Surrogate-model predictions

zinc-blende SiGe (F-43m), Pt_Ge-V_Ge pair, an ordered alloy by surrogate HSE06 -> reaction energy gain for Pt_Ge(0) + v_Ge(-1) → Pt_Ge–v_Ge(-1) 1.2 eV
zinc-blende GaAs, one Mg atom in place of a host Ga atom immediately neighbouring the Cl interstitial by estimated HSE06 -> energy released by the reaction Mg_Ga(-1) + Cl_i(+1) → Mg_Ga–Cl_i(0) 0.77 eV
4H-SiC (P63mc), Te on C's site next to interstitial Ni by ML-estimated HSE06 (remark: shallow levels aren't counted) -> transition level above valence band (+2/+1) 1.89 eV
monoclinic ZrO2, substitutional Hf on the Zr site immediately neighbouring Ba occupying one Zr site by surrogate HSE06 (remark: shallow levels aren't counted) -> +1/0 level relative to the VBM 0.66 eV
Hf0.5Zr0.5O2 in hafnia's polar orthorhombic form, with Hf and Zr in alternate (001) planes, Sr_Hf substitutional defect and As occupying one Zr site side by side by ML-estimated HSE06 (remark: shallow levels aren't counted) -> transition level above valence band (-3/-5) 5.04 eV
rock-salt MgO, C interstitial and the La-on-Mg substitution side by side by ML-estimated HSE06 -> binding energy in the neutral charge state 2.78 eV
monoclinic Ga2O3, nearest-neighbor pair of selenium on the oxygen site and a germanium atom occupying a gallium site by ML-predicted HSE06 -> binding energy (positive if they attract) (between neutral defects) -0.07 eV
diamond cubic Si (Fd-3m), C interstitial paired with a Fe interstitial by ML-estimated HSE06 -> neutral-state association energy 1.5 eV
monoclinic HfO2, Sn at a site normally held by Hf paired with the Mn interstitial at nearest-neighbour distance by ML-HSE06 -> binding energy for Sn_Hf(0) + Mn_i(+1) → Sn_Hf–Mn_i(+1) 0.28 eV
rutile GeO2, P atom occupying an O site paired with a Na atom at an interstitial site by ML-estimated HSE06 -> reaction energy gain for P_O(+5) + Na_i(+1) → P_O–Na_i(+6) -1.14 eV
Ge, C interstitial in the +2 charge state, diamond-cubic by ML-predicted r2SCAN -> hopping barrier for long-range diffusion 0.69 eV
c-In2O3, F occupying one O site paired with the Cu interstitial at nearest-neighbour distance by estimated HSE06 -> E_B (neutral) -0.25 eV